intermetallic Nb5Mo (space group P4/mmm, #123) was studied in ML-r²SCAN, where its bulk modulus equals 188 GPa.
intermetallic Sr2Ni3Bi3 (space group Immm, #71) was studied in ML-r²SCAN, where its bulk modulus equals 58 GPa.
Ag2Ga2GeO6 (space group C2/m, #12) was studied in ML-r2SCAN+rVV10, where its bulk modulus equals 120 GPa.
intermetallic SrPd4Zn8 (space group P-4c2, #116) was studied in ML-r²SCAN, where its bulk modulus equals 101 GPa.